Estimated by a model fitted to DFT

When Ge on Zr's site next to Re on Zr's site in baddeleyite (ZrO2) is calculated with ML-estimated HSE06 (remark: shallow levels aren't counted), the +3/+2 level, VBM-referenced is 2.32 eV.
We ran surrogate r2SCAN on Ta atom at an interstitial site [0] in α-Al2O3 and found that its hopping barrier for long-range diffusion is 2.11 eV.
We ran ML-HSE06 on the nearest-neighbour pair of the Se_O substitutional defect and one Fe atom in an interstitial position in InGaZnO4 in P2/m (an ordered alloy) (remark: shallow levels aren't counted) and found that its ε(+2/+1) referenced to the valence band edge is 1.74 eV.
When substitutional La on the Hf sublattice next to an extra, interstitial N atom in ferroelectric orthorhombic HfO2 is calculated with surrogate HSE06, the binding energy (positive if they attract) (Fermi level at mid-gap) is 0.16 eV.
When the N_F-Nb_Ca pair in cubic CaF2 is calculated with ML-estimated HSE06 (remark: shallow levels aren't counted), the +1/0 transition level relative to the CBM (downward) is 4.65 eV.
We ran ML-predicted HSE06 on one Mn atom in place of a host Al atom adjacent to one Se atom in place of a host N atom in wurtzite AlN and found that its binding energy for all-neutral constituents is 4.11 eV.
When Hf on the Ga site beside a Be atom occupying a Ga site in CuAu-type InGaAs2 (an ordered alloy) is calculated with surrogate HSE06, the binding energy (positive if they attract) (Be_Ga(-1) + Hf_Ga(+1) → Be_Ga–Hf_Ga(0)) is 0.31 eV.
When tin migration by the vacancy mechanism in SiC in F-43m (3C, on Si's site, paired with a vacancy of Si, charge -2) is calculated with ML-estimated r2SCAN, the kinetic barrier to long-range diffusion is 3.71 eV.
We ran ML-estimated HSE06 on a vacancy of Zn next to interstitial Co in wurtzite ZnO and found that its E_B (neutral) is 5.77 eV.
When the Cr interstitial immediately neighbouring Ge on the Si sublattice in β-Si3N4 is calculated with estimated HSE06 (remark: shallow levels aren't counted), the transition level above valence band (+2/+1) is 1.31 eV.
When Hf on Si's site next to a vacancy of O in ZrSiO4 in I41/amd is calculated with ML-HSE06 (remark: shallow levels aren't counted), the location of ε(-1/-2) above the valence band edge is 5.7 eV.
We ran ML-predicted HSE06 on substitutional Be on the Zr site with the Cu-on-Hf substitution as its nearest neighbour in HfZrO4 in Pc (an ordered alloy) and found that its binding energy (positive if they attract) (Fermi level at the host's own trapped hole's level) is 1.07 eV.
We ran estimated HSE06 on the Hf_Sc-V_Sc pair in cubic Sc2O3 (remark: shallow levels aren't counted) and found that its distance of the +1/-2 level below the conduction band is 4.14 eV.
When Ge_Si bound to a nearest-neighbour Si vacancy in NiSi in Pnma (orthorhombic) is calculated with surrogate r2SCAN, the rate-limiting migration barrier is 1.61 eV.
We ran ML-estimated HSE06 on the C_O-Sc_Si complex in α-quartz SiO2 and found that its binding energy for E_F pinned at the conduction band's bottom is -1.32 eV.
We ran surrogate HSE06 on the Ag_Si substitutional defect in the first coordination shell of the Co_i defect in diamond cubic Si in Fd-3m and found that its fixed-charge binding energy (q = 0) is 1.1 eV.